Approximate values from a learned model (not simulated directly)

1. a-SiO2/Au3La interface: ML-r²SCAN (remark: a learned potential made the glass) unrelaxed work of separation 1.15 J m⁻²
2. Ba3Nb on amorphous SiO2: ML-r²SCAN (remark: a learned potential made the glass) unrelaxed work of separation 2.86 J m⁻²
3. crystalline Pt3Mo on amorphous Al2O3: ML-r²SCAN (remark: a learned potential made the glass) unrelaxed work of separation 1.89 J m⁻²
4. Re3Ta on amorphous Al2O3: ML-r²SCAN (remark: a learned potential made the glass) unrelaxed work of separation 2.71 J m⁻²
5. a-ZrO2/Pt3Co interface: ML-r²SCAN (remark: a learned potential made the glass) unrelaxed work of separation 1.64 J m⁻²
6. a-HfO2/crystalline NbTaN2 interface, interfacial oxygen 7 nm⁻²: ML-r²SCAN (remark: a learned potential made the glass) unrelaxed work of separation 4.37 J m⁻²
7. crystalline Ga3Ta on amorphous Al2O3: ML-r²SCAN (remark: a learned potential made the glass) unrelaxed work of separation 0.93 J m⁻²
8. RhZn on amorphous Al2O3 with 4.5 O/nm² between them: ML-r²SCAN (remark: a learned potential made the glass) unrelaxed work of separation 2.34 J m⁻²
9. a-ZrO2/Ag3Ir interface: ML-r²SCAN (remark: a learned potential made the glass) unrelaxed work of separation 0.59 J m⁻²
10. a-HfSiO4/crystalline MoW interface: ML-r²SCAN (remark: a learned potential made the glass) unrelaxed work of separation 1.66 J m⁻²
11. a-ZrO2/NiSr interface: ML-r²SCAN (remark: a learned potential made the glass) unrelaxed work of separation 2.52 J m⁻²
12. a-HfSiO4/HfTi interface, interfacial oxygen 7 nm⁻²: ML-r²SCAN (remark: a learned potential made the glass) unrelaxed work of separation 2.09 J m⁻²
13. a-Al2O3/SrHf interface: ML-r²SCAN (remark: a learned potential made the glass) unrelaxed work of separation 2.48 J m⁻²
14. IrV on amorphous SiO2: ML-r²SCAN (remark: a learned potential made the glass) unrelaxed work of separation 1.58 J m⁻²
15. GaAg on amorphous ZrO2: ML-r²SCAN (remark: a learned potential made the glass) unrelaxed work of separation 0.64 J m⁻²
16. a-Al2O3/Ga3Mg interface: ML-r²SCAN (remark: a learned potential made the glass) unrelaxed work of separation 1.35 J m⁻²
17. a-HfO2/AlIn interface: ML-r²SCAN (remark: a learned potential made the glass) unrelaxed work of separation 1.37 J m⁻²
18. a-SiO2/Re3Al interface: ML-r²SCAN (remark: a learned potential made the glass) unrelaxed work of separation 1.14 J m⁻²
19. a-HfO2/CrFe interface: ML-r²SCAN (remark: a learned potential made the glass) unrelaxed work of separation 2.89 J m⁻²
20. a-HfO2/Co3N interface: ML-r²SCAN (remark: a learned potential made the glass) unrelaxed work of separation 1.85 J m⁻²
21. a-HfSiO4/crystalline Ti3Nb interface: ML-r²SCAN (remark: a learned potential made the glass) unrelaxed work of separation 3.41 J m⁻²
22. a-ZrO2/crystalline W3Mo interface, interfacial oxygen 7 nm⁻²: ML-r²SCAN (remark: a learned potential made the glass) unrelaxed work of separation 2.96 J m⁻²
23. a-HfO2/PdCr interface: ML-r²SCAN (remark: a learned potential made the glass) unrelaxed work of separation 1.94 J m⁻²
24. a-Al2O3/crystalline Ag3Cu interface: ML-r²SCAN (remark: a learned potential made the glass) unrelaxed work of separation 0.59 J m⁻²
25. crystalline Mo3Nb on amorphous HfO2 with 4.5 O/nm² between them: ML-r²SCAN (remark: a learned potential made the glass) unrelaxed work of separation 2.93 J m⁻²
26. a-Al2O3/crystalline Re3Zn interface: ML-r²SCAN (remark: a learned potential made the glass) unrelaxed work of separation 1.61 J m⁻²
27. a-ZrO2/largely disordered AlY interface: ML-r²SCAN (remark: a learned potential made the glass) unrelaxed work of separation 3.86 J m⁻²
28. Y3Pt on amorphous HfSiO4 with 7 O/nm² between them: ML-r²SCAN (remark: a learned potential made the glass) unrelaxed work of separation 2.65 J m⁻²
29. largely disordered Hf3Rh on amorphous HfSiO4: ML-r²SCAN (remark: a learned potential made the glass) unrelaxed work of separation 3.30 J m⁻²
30. a-HfSiO4/crystalline Mo3Sc interface: ML-r²SCAN (remark: a learned potential made the glass) unrelaxed work of separation 2.75 J m⁻²
31. a-Al2O3/largely disordered Sr3Ir interface: ML-r²SCAN (remark: a learned potential made the glass) unrelaxed work of separation 2.75 J m⁻²
32. a-SiO2/Os3Hf interface: ML-r²SCAN (remark: a learned potential made the glass) unrelaxed work of separation 1.86 J m⁻²